Neural-network predictions for real and hypothetical materials (not simulated directly)

According to ML-r²SCAN+rVV10, Gd2PoO5 (P4/ncc) has a lead of parallel spins over the best other order of -2 meV per magnetic atom. According to ML-r2SCAN, Cu4MoSeO12 (R-3m) has a lead of parallel spins over the best other order of -12 meV per magnetic atom. At the ML-r2SCAN level, FeNi3Ba4 (R3) shows a lead of parallel spins over the best other order of -8 meV per magnetic atom. At the ML-r²SCAN+U+rVV10 level, ScPuI5 (C2/m) shows a lead of parallel spins over the best other order of -2 meV per magnetic atom.